Task: estimate the ML-r2SCAN and HSE06 result for monoclinic AlGeH4NO4 in Cc, No. 9.
Answer: static dielectric constant ε0 5.65

Q: What does ML-r2SCAN+rVV10 give for RaAs8 in P-1?
A: The average linear thermal expansion coefficient at 300 K is 11.4 10⁻⁶/K.

Q: What does ML-r2SCAN+rVV10 give for triclinic Ba7S13SnTe in P-1, No. 2?
A: The effective hole mass is 3.8 m_0.

Task: estimate the ML-r2SCAN+rVV10 result for cubic In7Sb8Tl in F-43m, No. 216.
Answer: average linear thermal expansion coefficient at 300 K 5.4 10⁻⁶/K

Task: estimate the ML-r2SCAN with HSE06 band edges result for ScCu on GaSb(110) (remark: this method failed a lab check).
Answer: n-type barrier height 0.17 eV

Task: estimate the ML model of a dielectric-dependent hybrid+SOC result for the β-Al1.25In0.25Ga0.5O3/β-Ga1.75Al0.25O3 interface, coherently strained to (001)-oriented β-Al0.25In0.25Ga1.5O3 (remark: this method failed a lab check).
Answer: CBM of the second layer relative to the first layer -0.48 eV

Task: estimate the ML-r2SCAN+rVV10 with HSE06 band edges result for osmium diphosphide (010) [Pnnm] grown on barium zinc fluoride (010) [Cmc21].
Answer: VBM of the film relative to the substrate 3.58 eV

Task: estimate the ML-HSE06 result for a (011)-oriented surface of monoclinic lithium manganese sulfate (Li2Mn(SO4)2) in P21/c, No. 14 (from the bulk band edges).
Answer: VBM depth below vacuum 8.05 eV

Q: What does ML-r2SCAN+rVV10 give for non-crystalline (La2O3)0.274(ZrO2)0.408(TiO2)0.318 (remark: a learned potential made the glass)?
A: The formation energy E_f is -3.66 eV atom⁻¹.

Task: estimate the ML-r²SCAN result for a (010)-oriented surface of monoclinic O5PaSb in C2/c, No. 15.
Answer: VBM depth below vacuum 7.18 eV

Task: estimate the ML-r²SCAN result for a (001)-oriented surface of monoclinic AlAsS in P21, No. 4.
Answer: E_surf 0.15 J/m2

Task: estimate the ML-HSE06+SOC result for CdS0.3125Se0.4375Te0.25/In0.875Al0.125As on In0.375Ga0.625As(001) (remark: this method failed a lab check).
Answer: CBM of the second layer relative to the first layer -0.02 eV